Estimates, from a fitted model

Each compound, then its ML-estimated highest phonon frequency ω_max [wavenumbers]
Te0.9Ce0.1O2 | 810
TiSi2P4O16 | 1300
NaCr3Te5 | 250
Pr0.58Sc0.42H3 (praseodymium scandium hydride) | 1600
NaMn2Br5 (sodium manganese bromide) | 220
Ge16B2H8Br2O2 | 1900
PtPAu2Se | 390
LiZn0.9Co0.1O2 | 680
Cd0.4Ag0.6I (cadmium silver iodide) | 150
CuO2P3 | 800
ZrTaGaN (zirconium tantalum gallium nitride) | 540
Gd2VS4 (gadolinium vanadium sulfide) | 370
AgNa7(CoO3)2 | 630
FePt2Se3 (iron platinum selenide) | 250
BaScO3 (barium scandium oxide) (Pnma, no. 62) | 590
LaB4Ga3O12 | 1300
Rb2ZrBr6 (rubidium zirconium bromide) | 230
Rb0.98K0.02BrF4 | 540
Mg2As1.78P0.22O7 | 1100